# ML estimates for known or invented materials

compound, symmetry, functional, ΘD [K]
TlVF₄, Cmmm, ML-r2SCAN+U, 235
YBeAl₃TlF₁₅, P1̄, ML-r²SCAN, 384
Fe16CoNi7B16, P-3m1, ML-r²SCAN, 658
LaBiO₃, P1̄, ML-r²SCAN, 228
K₂NiCrF₇, Imma, ML-r2SCAN+U, 422
Mn₂In₈Co₄Sn₃, Pnma, ML-r²SCAN, 288
Ac₂GeTe₄, R3̄m, ML-r2SCAN+rVV10, 159
CoNi₂Ti₃(PO₄)₆, P1, ML-r2SCAN+U, 603
Lu2O2S, P-3m1, ML-r²SCAN, 394
CuSnAl₄S₈, R3m, ML-r²SCAN, 412
ordered ZnTe₀.₇₅Se₀.₂₅, Cmmm, ML-r2SCAN+rVV10, 239
Fe₂YO₃, P3̄m1, ML-r²SCAN, 445
C₁₀H₁₀Cl₈N₂Sn, P1̄, ML-r2SCAN+rVV10, 228
BaCaSn2Se4, P2/m, ML-r2SCAN+rVV10, 244
BaYCu₄, Imm2, ML-r²SCAN, 199
Ba₂Ca₃Al₂, C2/m, ML-r²SCAN, 195
PdW₂O₆, C2/c, ML-r²SCAN, 350
BaMn2Si2, I4/mmm, ML-r²SCAN, 367
ZnI₂, Pna2₁, ML-r2SCAN+rVV10, 132
Ta₂RhP₃, P6₃/mmc, ML-r²SCAN, 438
BaTbCo₃O₈, R3̄m, ML-r2SCAN+U, 422
CuGaSi₂N₄, Pc, ML-r²SCAN, 768
Hf₂Mg₅WO₁₂, P1̄, ML-r²SCAN, 545
La2SnIr, P4/mmm, ML-r²SCAN, 170
Hf7RuO16, Fm-3m, ML-r²SCAN, 510
GaAs4Te7, P-3m1, ML-r2SCAN+rVV10, 188
SrPd₆As₄, P6̄m2, ML-r²SCAN, 239
Ba₃Zn₄, Immm, ML-r²SCAN, 113
ordered HgTe₀.₂₅Se₀.₇₅, P4̄3m, ML-r2SCAN+rVV10, 135
Ru₃TaPt₈, R3m, ML-r²SCAN, 337
AlZnGeSe₄, Pc, ML-r²SCAN, 214
FeHf₄Se₈, R3̄m, ML-r2SCAN+rVV10, 250